Estimated by a model fitted to DFT

Compound  Functional  Remark  Work of separation [J/m²]
CoB(001)/SrTiO3(110) stack  estimated r²SCAN+rVV10  this method failed a lab check: work of separation  1.6
TaAs(101)/Mo2C(101) stack  estimated r²SCAN+rVV10  -  4.02